# Values estimated by a neural network for known or invented materials

KNbO3/KTa0.75Nb0.25O3 heterojunction (substrate: KTaO3(001))
functional: an ML model of a dielectric-dependent hybrid+SOC
remark: this method failed a lab check
VBO (KNbO3 relative to KTa0.75Nb0.25O3): 0.2 eV

K0.5Ag0.5SbO3/KTa0.25Nb0.75O3 heterojunction (substrate: K0.5Na0.5NbO3(001))
functional: an ML model of a dielectric-dependent hybrid+SOC
remark: this method failed a lab check
VBO (K0.5Ag0.5SbO3 relative to KTa0.25Nb0.75O3): 0.5 eV

AgNbO3/KTaO3 heterojunction (substrate: Sr0.5Pb0.5Hf0.25Sn0.75O3(001))
functional: an ML model of a dielectric-dependent hybrid+SOC
remark: this method failed a lab check
VBO (AgNbO3 relative to KTaO3): 0.7 eV

CaSnO3/La0.5Bi0.5GaO3 heterojunction (substrate: K0.5Ag0.5TaO3(001))
functional: an ML model of a dielectric-dependent hybrid+SOC
remark: this method failed a lab check
VBO (CaSnO3 relative to La0.5Bi0.5GaO3): -1.4 eV

β-Al1.25In0.5Ga0.25O3/β-Al0.75In0.5Ga0.75O3 heterojunction (substrate: β-In2O3(010))
functional: an ML model of a dielectric-dependent hybrid+SOC
remark: this method failed a lab check
VBO (β-Al1.25In0.5Ga0.25O3 relative to β-Al0.75In0.5Ga0.75O3): -0.2 eV

La0.5Y0.5Al0.25Sc0.75O3/LaAl0.5Sc0.5O3 heterojunction (substrate: KTa0.5Sb0.5O3(001))
functional: an ML model of a dielectric-dependent hybrid+SOC
remark: this method failed a lab check
VBO (La0.5Y0.5Al0.25Sc0.75O3 relative to LaAl0.5Sc0.5O3): 0.0 eV

LaLuO3/K0.5Ag0.5Nb0.75Sb0.25O3 heterojunction (substrate: SrTiO3(001))
functional: an ML model of a dielectric-dependent hybrid+SOC
remark: this method failed a lab check
VBO (LaLuO3 relative to K0.5Ag0.5Nb0.75Sb0.25O3): 0.3 eV

KSbO3/SrHfO3 heterojunction (substrate: NaNbO3(001))
functional: an ML model of a dielectric-dependent hybrid+SOC
remark: this method failed a lab check
VBO (KSbO3 relative to SrHfO3): -0.3 eV

SrSn0.25Ti0.75O3/Ba0.5Sr0.5Zr0.25Ti0.75O3 on KTa0.25Nb0.75O3(001)
functional: an ML model of a dielectric-dependent hybrid+SOC
remark: this method failed a lab check
VBO (SrSn0.25Ti0.75O3 relative to Ba0.5Sr0.5Zr0.25Ti0.75O3): -0.1 eV

LaGa0.75In0.25O3/BaSn0.25Ti0.75O3 on K0.5Ag0.5NbO3(001)
functional: an ML model of a dielectric-dependent hybrid+SOC
remark: this method failed a lab check
VBO (LaGa0.75In0.25O3 relative to BaSn0.25Ti0.75O3): 0.0 eV

LaAl0.5In0.5O3/PbSn0.5Ti0.5O3 on KNbO3(001)
functional: an ML model of a dielectric-dependent hybrid+SOC
remark: this method failed a lab check
VBO (LaAl0.5In0.5O3 relative to PbSn0.5Ti0.5O3): -1.0 eV

SrSnO3/KTa0.25Sb0.75O3 on LaScO3(001)
functional: an ML model of a dielectric-dependent hybrid+SOC
remark: this method failed a lab check
VBO (SrSnO3 relative to KTa0.25Sb0.75O3): -0.3 eV

KNbO3/PbHfO3 heterojunction (substrate: Ba0.5Sr0.5ZrO3(001))
functional: an ML model of a dielectric-dependent hybrid+SOC
remark: this method failed a lab check
VBO (KNbO3 relative to PbHfO3): -0.4 eV

β-Ga2O3/β-Al1.25Ga0.75O3 on β-AlIn0.5Ga0.5O3(−201)
functional: an ML model of a dielectric-dependent hybrid+SOC
remark: this method failed a lab check
VBO (β-Ga2O3 relative to β-Al1.25Ga0.75O3): 0.3 eV

LaScO3/YInO3 heterojunction (substrate: Ba0.5Sr0.5Sn0.5Ge0.5O3(001))
functional: an ML model of a dielectric-dependent hybrid+SOC
remark: this method failed a lab check
VBO (LaScO3 relative to YInO3): -0.1 eV

β-Al1.5Ga0.5O3/β-Al0.25In0.25Ga1.5O3 heterojunction (substrate: β-In0.25Ga1.75O3(−201))
functional: an ML model of a dielectric-dependent hybrid+SOC
remark: this method failed a lab check
VBO (β-Al1.5Ga0.5O3 relative to β-Al0.25In0.25Ga1.5O3): -0.4 eV

Ba0.5Pb0.5Hf0.25Sn0.75O3/LaAl0.5Sc0.5O3 on Sr0.5Pb0.5Sn0.75Ti0.25O3(001)
functional: an ML model of a dielectric-dependent hybrid+SOC
remark: this method failed a lab check
VBO (Ba0.5Pb0.5Hf0.25Sn0.75O3 relative to LaAl0.5Sc0.5O3): 0.1 eV

PbZrO3/BiIn0.5Y0.5O3 heterojunction (substrate: NaTaO3(001))
functional: an ML model of a dielectric-dependent hybrid+SOC
remark: this method failed a lab check
VBO (PbZrO3 relative to BiIn0.5Y0.5O3): 0.0 eV

LaAl0.75Sc0.25O3/Ba0.5Sr0.5TiO3 on NdGaO3(001)
functional: an ML model of a dielectric-dependent hybrid+SOC
remark: this method failed a lab check
VBO (LaAl0.75Sc0.25O3 relative to Ba0.5Sr0.5TiO3): -0.3 eV

BaZr0.75Hf0.25O3/Sr0.5Pb0.5HfO3 heterojunction (substrate: KTa0.25Nb0.75O3(001))
functional: an ML model of a dielectric-dependent hybrid+SOC
remark: this method failed a lab check
VBO (BaZr0.75Hf0.25O3 relative to Sr0.5Pb0.5HfO3): -1.1 eV

PbHfO3/Ba0.5Pb0.5TiO3 heterojunction (substrate: CaZr0.5Ge0.5O3(001))
functional: an ML model of a dielectric-dependent hybrid+SOC
remark: this method failed a lab check
VBO (PbHfO3 relative to Ba0.5Pb0.5TiO3): -0.1 eV

β-Al1.25Ga0.75O3/β-Ga2O3 heterojunction (substrate: β-Al0.25Ga1.75O3(010))
functional: an ML model of a dielectric-dependent hybrid+SOC
remark: this method failed a lab check
VBO (β-Al1.25Ga0.75O3 relative to β-Ga2O3): -0.1 eV

PbHf0.25Sn0.75O3/BiYO3 heterojunction (substrate: KNbO3(001))
functional: an ML model of a dielectric-dependent hybrid+SOC
remark: this method failed a lab check
VBO (PbHf0.25Sn0.75O3 relative to BiYO3): -0.6 eV

β-Al0.75In0.5Ga0.75O3/β-Al0.25In0.5Ga1.25O3 heterojunction (substrate: β-Al0.75Ga1.25O3(001))
functional: an ML model of a dielectric-dependent hybrid+SOC
remark: this method failed a lab check
VBO (β-Al0.75In0.5Ga0.75O3 relative to β-Al0.25In0.5Ga1.25O3): -0.1 eV

Ba0.5Ca0.5HfO3/CaSnO3 heterojunction (substrate: Ba0.5Ca0.5HfO3(001))
functional: an ML model of a dielectric-dependent hybrid+SOC
remark: this method failed a lab check
VBO (Ba0.5Ca0.5HfO3 relative to CaSnO3): 0.2 eV

β-Al1.5In0.25Ga0.25O3/β-Al1.25Ga0.75O3 heterojunction (substrate: β-Al0.5Ga1.5O3(010))
functional: an ML model of a dielectric-dependent hybrid+SOC
remark: this method failed a lab check
VBO (β-Al1.5In0.25Ga0.25O3 relative to β-Al1.25Ga0.75O3): -0.1 eV

BaHf0.25Ti0.75O3/Y0.5Bi0.5ScO3 heterojunction (substrate: Sr0.5Pb0.5Hf0.25Ti0.75O3(001))
functional: an ML model of a dielectric-dependent hybrid+SOC
remark: this method failed a lab check
VBO (BaHf0.25Ti0.75O3 relative to Y0.5Bi0.5ScO3): -1.1 eV

PbHfO3/KSbO3 heterojunction (substrate: SrTiO3(001))
functional: an ML model of a dielectric-dependent hybrid+SOC
remark: this method failed a lab check
VBO (PbHfO3 relative to KSbO3): 1.3 eV

β-In0.5Ga1.5O3/β-Al0.75In0.5Ga0.75O3 heterojunction (substrate: β-Ga2O3(001))
functional: an ML model of a dielectric-dependent hybrid+SOC
remark: this method failed a lab check
VBO (β-In0.5Ga1.5O3 relative to β-Al0.75In0.5Ga0.75O3): 0.0 eV

BaSnO3/LaScO3 heterojunction (substrate: SrZr0.75Ge0.25O3(001))
functional: an ML model of a dielectric-dependent hybrid+SOC
remark: this method failed a lab check
VBO (BaSnO3 relative to LaScO3): -0.6 eV

β-Al0.25In0.25Ga1.5O3/β-AlIn0.25Ga0.75O3 heterojunction (substrate: β-Ga2O3(010))
functional: an ML model of a dielectric-dependent hybrid+SOC
remark: this method failed a lab check
VBO (β-Al0.25In0.25Ga1.5O3 relative to β-AlIn0.25Ga0.75O3): 0.1 eV

β-Al1.5Ga0.5O3/β-In0.25Ga1.75O3 heterojunction (substrate: β-Al0.75In0.5Ga0.75O3(−201))
functional: an ML model of a dielectric-dependent hybrid+SOC
remark: this method failed a lab check
VBO (β-Al1.5Ga0.5O3 relative to β-In0.25Ga1.75O3): -0.4 eV